Surrogate-model predictions

Calculations on the Zr5Al3C(10-11) (P6_3/mcm)/RbH(110) (Fm-3m) interface with ML-estimated r²SCAN+rVV10 (remark: this method failed a lab check: work of separation) yield a work per unit area to separate the interface into two free surfaces of 1.02 J/m².

Calculations on the TiSi2(010) (Cmcm)/Ba3As14(010) (P2_1/c) interface with ML-estimated r²SCAN+rVV10 (remark: this method failed a lab check: work of separation) yield a work per unit area to separate the interface into two free surfaces of 1.54 J/m².

With ML-estimated r²SCAN+rVV10, we obtain for the ScAl3(110) (Pm-3m)/InF3(01-12) (R-3c) interface (remark: this method failed a lab check: work of separation) a work per unit area to separate the interface into two free surfaces of 1.93 J/m².

With ML-estimated r²SCAN+rVV10, we obtain for the MoO2(010) (P2_1/c)/GaAs(110) (F-43m) interface (remark: this method failed a lab check: work of separation) a work per unit area to separate the interface into two free surfaces of 0.69 J/m².

With ML-estimated r²SCAN+rVV10, we obtain for the NdZn(111) (Pm-3m)/Ru(0001) (P6_3/mmc) interface a work per unit area to separate the interface into two free surfaces of 3.56 J/m².

Calculations on the ScSe(100) (Fm-3m)/Au(100) (Fm-3m) interface with ML-estimated r²SCAN+rVV10 yield a work per unit area to separate the interface into two free surfaces of 1.85 J/m².

With ML-estimated r²SCAN+rVV10, we obtain for the Ti3SiC2(0001) (P6_3/mmc)/Ti3AlC2(0001) (P6_3/mmc) interface a work per unit area to separate the interface into two free surfaces of 5.87 J/m².

Calculations on the KMgF3(100) (Pm-3m)/Mg3Sb2(0001) (P-3m1) interface with ML-estimated r²SCAN+rVV10 yield a work per unit area to separate the interface into two free surfaces of 0.66 J/m².

With ML-estimated r²SCAN+rVV10, we obtain for the TaSe3(001) (P2_1/m)/LaTe(100) (Fm-3m) interface a work per unit area to separate the interface into two free surfaces of 1.5 J/m².

With ML-estimated r²SCAN+rVV10, we obtain for the Sb2Te2Se(0001) (R-3m)/SrF2(111) (Fm-3m) interface a work per unit area to separate the interface into two free surfaces of 0.25 J/m².

With ML-estimated r²SCAN+rVV10, we obtain for Fm-3m Ni(100) on F-43m SiGe(110) (remark: this method failed a lab check: work of separation) a work per unit area to separate the interface into two free surfaces of 3.76 J/m².

With ML-estimated r²SCAN+rVV10, we obtain for Pnna GeAsSe(001) on Cmcm MgTi2O5(110) a work per unit area to separate the interface into two free surfaces of 0.33 J/m².

Calculations on the LaMg(100) (Pm-3m)/LaMg3(100) (Fm-3m) interface with ML-estimated r²SCAN+rVV10 yield a work per unit area to separate the interface into two free surfaces of 1.54 J/m².

With ML-estimated r²SCAN+rVV10, we obtain for R32 Ni3Se2(01-12) on I41md NbP(001) a work per unit area to separate the interface into two free surfaces of 2.77 J/m².

Calculations on the Be(0001) (P6_3/mmc)/YCuS2(001) (Pnma) interface with ML-estimated r²SCAN+rVV10 (remark: this method failed a lab check: work of separation) yield a work per unit area to separate the interface into two free surfaces of 0.64 J/m².

With ML-estimated r²SCAN+rVV10, we obtain for the Nb6C5(11-1) (C2/m)/Ru(10-11) (P6_3/mmc) interface a work per unit area to separate the interface into two free surfaces of 4.36 J/m².

With ML-estimated r²SCAN+rVV10, we obtain for the ZrGe(001) (Pnma)/Li2S(111) (Fm-3m) interface (remark: this method failed a lab check: work of separation) a work per unit area to separate the interface into two free surfaces of 1.02 J/m².

With ML-estimated r²SCAN+rVV10, we obtain for the LaRh(111) (Cmcm)/TiAl(110) (P4/mmm) interface a work per unit area to separate the interface into two free surfaces of 2.8 J/m².

Calculations on the HfTe2(0001) (P-3m1)/TiO2(100) (P4_2/mnm) interface with ML-estimated r²SCAN+rVV10 (remark: this method failed a lab check: work of separation) yield a work per unit area to separate the interface into two free surfaces of 0.25 J/m².

With ML-estimated r²SCAN+rVV10, we obtain for the SrCN2(01-12) (R-3m)/Bi2Se3(0001) (R-3m) interface a work per unit area to separate the interface into two free surfaces of 0.31 J/m².

Calculations on F-43m ZnS(110) on I-42d CuInTe2(110) with ML-estimated r²SCAN+rVV10 yield a work per unit area to separate the interface into two free surfaces of 0.21 J/m².

With ML-estimated r²SCAN+rVV10, we obtain for the CoSi(110) (P2_13)/ZnTe(110) (F-43m) interface (remark: this method failed a lab check: work of separation) a work per unit area to separate the interface into two free surfaces of 0.96 J/m².

With ML-estimated r²SCAN+rVV10, we obtain for the Cr(100) (Im-3m)/Ni3P(110) (I-4) interface a work per unit area to separate the interface into two free surfaces of 3.77 J/m².

Calculations on the Sr2ZnN2(001) (I4/mmm)/SmSF(001) (P4/nmm) interface with ML-estimated r²SCAN+rVV10 yield a work per unit area to separate the interface into two free surfaces of 1.05 J/m².